Rough figures, taken from calculations and perturbed at random

tetragonal O3SrTi, Zn_i diffusion, doubly positive by approximate DFT (r2SCAN) -> migration barrier in all three dimensions 0.34 eV
ordered crystalline GaInO4Zn, Mn_i diffusion, doubly positive, unpaired electrons: 5 by approximate DFT (r2SCAN) (remark: In r2SCAN a form with the displaced host atom further from the guest, or the host further rearranged, lies up to 0.4 eV below the lowest compact form) -> migration barrier along [0 1 0] 1.31 eV